a (010)-oriented monoclinic Ca2Sr2BaSi2N6 surface (#15) was studied in ML-r2SCAN, where its predicted gap at face equals 1.08 eV.

Within ML-r2SCAN, orthorhombic PdCoTa (#44) is found to have a reflectance (dip in reflectance) of 49.9 %.

Within ML-r²SCAN+U, monoclinic SrSeF (#12) is found to have a net magnetic moment of 0.000 μB/atom.

Within ML-r²SCAN with HSE06's shift, amorphous Ti54Al30In16 oxide (remark: a learned potential made the glass; this method failed a lab check) is found to have a refractive index at 633 nm of 2.140.